Machine-learning estimates, not calculations

Q: What does estimated HSE06 give for Li on Hf's site next to Sn on Hf's site in monoclinic HfO2 [P21/c]?
A: The E_bind for neutral defects (positive if bound) is 0.25 eV.

Task: estimate the ML-HSE06 result for F on C's site next to O on C's site in 4H-SiC [P63mc].
Answer: E_bind for (F_C–O_C)^1+ from F_C^1+ + O_C^0 (positive if bound) 1.34 eV